Estimated by a model fitted to DFT

compound; theory; remark; work of separation [J/m2]
Ta2Ni(110)/V2GaC(0001) junction; surrogate r²SCAN+rVV10; -; 5.64
P3121 IrGe4(0001) on Fm-3m K2SiF6(111); surrogate r²SCAN+rVV10; this method failed a lab check: work of separation; 0.2
TiAlN2(001) [rock salt (100)]/copper gallium telluride (103) junction; surrogate r²SCAN+rVV10; this method failed a lab check: work of separation; 1.4
potassium nitrate (11-20)/yttrium sulfide (10-1) junction; surrogate r²SCAN+rVV10; -; 0.62
Pnma Sr2Si(100) on R-3c Fe2O3(10-11); surrogate r²SCAN+rVV10; -; 2.59
P-3m1 Co2AlSi2(0001) on P63/mmc CrSb(10-10); surrogate r²SCAN+rVV10; -; 1.84
Pm-3m ScPd3(111) on Fd-3m LaPt2(111); surrogate r²SCAN+rVV10; -; 3.34
CaMg2Bi2(0001)/RbSmS2(0001) junction; surrogate r²SCAN+rVV10; -; 0.22
LiZn(110)/gallium(II) sulfide (0001) junction; surrogate r²SCAN+rVV10; this method failed a lab check: work of separation; 0.54
niobium arsenide (101)/aluminum tantalate (010) junction; surrogate r²SCAN+rVV10; this method failed a lab check: work of separation; 1.15
ThRh3(111)/chromium(100) junction; surrogate r²SCAN+rVV10; -; 3.57
Zr9S2(001)/TiRe(100) junction; surrogate r²SCAN+rVV10; -; 5.78
NdCd(100)/LaRu2(111) junction; surrogate r²SCAN+rVV10; -; 2.77
lead(110)/barium aluminate (0001) junction; surrogate r²SCAN+rVV10; this method failed a lab check: work of separation; 0.6
VIr3(111)/TaNi2(112) junction; surrogate r²SCAN+rVV10; -; 4.93
dinickel boride (110)/Ti2InN(0001) junction; surrogate r²SCAN+rVV10; -; 5.06